compound, space group, functional, remark, spin polarisation of current [%]
Ag3RuO3F3, No. 146, ML-DFT-r2SCAN, -, 100
Mn6Ni2O13F3, No. 123, ML-r2SCAN+U, -, 98
Zr2CoCu, No. 225, ML-DFT-r2SCAN, -, 19
Mg2ZnNiRu3Au2, R-3m, ML-DFT-r2SCAN, -, 28
Mn, No. 217, ML-DFT-r2SCAN, -, 9
NiMnAsO6, No. 163, ML-r2SCAN+U, -, 88
TbCr4Fe8, I4/mmm, ML-DFT-r2SCAN, 4f moments left out, 30
Hf2Pt3Cu, P4mm, ML-DFT-r2SCAN, -, 1
Fe2Ru3Sn, No. 123, ML-DFT-r2SCAN, -, 38
V12Pt3Ga, Pmmm, ML-DFT-r2SCAN, -, -12
Sn3Pt4Ir, No. 12, ML-DFT-r2SCAN, -, 16
MnPd9Ti2, P4/mmm, ML-DFT-r2SCAN, -, 7